Estimates from a network trained on simulations for known or invented materials (not simulated directly).

At the ML-r²SCAN+rVV10 level, single-layer Bi2Se3/AuIn2 (111) shows a unrelaxed work of separation of 0.50 J/m².
At the ML-r²SCAN+rVV10 level, single-layer SnS2/ZrSiTe shows a unrelaxed work of separation of 0.23 J/m².
At the ML-r²SCAN+rVV10 level, single-layer WS2/TiN (100) shows a unrelaxed work of separation of 0.66 J/m².
At the ML-r²SCAN+rVV10 level, single-layer HfS2/TaC (100) shows a unrelaxed work of separation of 1.04 J/m².
At the ML-r²SCAN+rVV10 level, single-layer HfS2/Sn (100) shows a unrelaxed work of separation of 0.40 J/m².
According to ML-r²SCAN+rVV10, single-layer GaTe/RuAl (110) has a unrelaxed work of separation of 1.36 J/m².
At the ML-r²SCAN+rVV10 level, single-layer BiOBr/Pb (100) shows a unrelaxed work of separation of 0.27 J/m².
According to ML-r²SCAN+rVV10, single-layer ZrNCl/Td-WTe2 has a unrelaxed work of separation of 0.22 J/m².
At the ML-r²SCAN+rVV10 level, single-layer arsenene/W (111) shows a unrelaxed work of separation of 4.85 J/m².
At the ML-r²SCAN+rVV10 level, single-layer ZrNCl/Cu3Au (111) shows a unrelaxed work of separation of 0.35 J/m².
According to ML-r²SCAN+rVV10, single-layer GaS/Os (10-10) has a unrelaxed work of separation of 1.32 J/m².
According to ML-r²SCAN+rVV10, monolayer WSe2 on TaS2 has a unrelaxed work of separation of 0.35 J/m².
According to ML-r²SCAN+rVV10, monolayer SnO on RuO2(110) has a unrelaxed work of separation of 1.58 J/m².
At the ML-r²SCAN+rVV10 level, single-layer WSSe (Se side down)/HfN (100) shows a unrelaxed work of separation of 0.98 J/m².
At the ML-r²SCAN+rVV10 level, monolayer α-In2Se3 (octahedral In down) on Os(0001) shows a unrelaxed work of separation of 2.54 J/m².
At the ML-r²SCAN+rVV10 level, monolayer MoSSe (Se side down) on V(110) shows a unrelaxed work of separation of 1.84 J/m².
At the ML-r²SCAN+rVV10 level, monolayer PtTe2 on AuAl2(111) shows a unrelaxed work of separation of 0.92 J/m².
According to ML-r²SCAN+rVV10, single-layer WSSe (Se side down)/HfSiS has a unrelaxed work of separation of 0.30 J/m².
At the ML-r²SCAN+rVV10 level, monolayer ZrS2 on PdTe2 shows a unrelaxed work of separation of 0.26 J/m².
At the ML-r²SCAN+rVV10 level, single-layer GaSe/NiSi2 (110) shows a unrelaxed work of separation of 0.33 J/m².
At the ML-r²SCAN+rVV10 level, single-layer Bi2Se3/Ag (110) shows a unrelaxed work of separation of 0.84 J/m².
At the ML-r²SCAN+rVV10 level, single-layer MoSSe (S side down)/Ru (10-10) shows a unrelaxed work of separation of 1.81 J/m².
According to ML-r²SCAN+rVV10, single-layer MoSe2/AuAl2 (111) has a unrelaxed work of separation of 0.61 J/m².
According to ML-r²SCAN+rVV10, single-layer MoTe2/TaC (100) has a unrelaxed work of separation of 0.81 J/m².